The ML-estimated Debye temperature of HfPd₂Sb (I4/mmm) is 130 kelvin at ambient temperature.

The ML-estimated formation enthalpy of Ti₂N₃ is -1.41 eV/atom at ambient temperature.

The ML-estimated band gap of LiHoO₂ is 6.24 eV at ambient temperature.

The ML-estimated lattice part of the thermal conductivity of GeTeSe is 1.02 W/(m K) at ambient temperature.

The ML-estimated band gap of Ag₂Bi₀.₂Sb₀.₈O₃ is 2.01 eV at ambient temperature.

The ML-estimated dielectric constant of Mg3Sb7P3O27 is 9.4 at ambient temperature.

The ML-estimated room-temperature thermal conductivity of Sc₁₂Se is 4.7 W/mK at ambient temperature.

The ML-estimated highest optical mode frequency of NaBH₂CO₅ is 3196 cm⁻¹ at ambient temperature.

The ML-estimated band gap of NaMg2GaTe4 [I-42m] is 1.16 eV at ambient temperature.

The ML-estimated formation enthalpy of V₉Y₂Sn is 0.02 eV/atom at ambient temperature.

The ML-estimated band gap of Ca₃Zn₃Sb₂As₂ is 0.88 eV at ambient temperature.

The ML-estimated lattice part of the thermal conductivity of Al2SbMo5 is 8.5 W/(m K) at ambient temperature.